# Estimates from a network trained on simulations

Within ML-r2SCAN with HSE06 band edges, the VNi2Ga–GaP (110) interface (remark: this method failed a lab check) is found to have an electron barrier of 1.16 eV.

Within ML-r2SCAN with HSE06 band edges, a selenium-for-oxygen substitution in barium tungstate (BaWO4) (space group P2_1/c, no. 14) (remark: further charges may be stable) is found to have a transition level above valence band (+1/0) of 1.88 eV.

Al3MgBa3 (space group C2/m, no. 12) was studied in ML-DFT (r2SCAN), where its estimated band gap equals 0.00 eV.

A dilute P solute in niobium (Nb) (space group Fm-3m, no. 225) was studied in ML-DFT (r2SCAN), where its heat of solution from its element equals -1.36 eV.

Within ML-HSE06 with spin–orbit coupling, the interface of Zn0.4375Cd0.5625Se with Hg0.1875Zn0.8125Se0.8125Te0.1875, strained to Zn0.375Cd0.625Se (001) (remark: this method failed a lab check) is found to have an electron barrier from the first layer into the second of 0.08 eV.

Within ML-r2SCAN+rVV10, SbSeAt (space group P3m1, no. 156) is found to have a hole mass of 0.45 m_e.

Within ML-DFT (r2SCAN), a crystalline Nb3Al/a-ZrO2 stack (remark: a learned potential made the glass) is found to have a unrelaxed work of separation of 3.10 J/m².

Within ML-r2SCAN+rVV10, Al5AuTe8 (space group P-42m, no. 111) is found to have a bulk modulus of 38.0 GPa.